- tetragonal Ba2Pt3AlGe4 (space group P-4m2): ML-DFT-r2SCAN largest principal plasma frequency 5.02 eV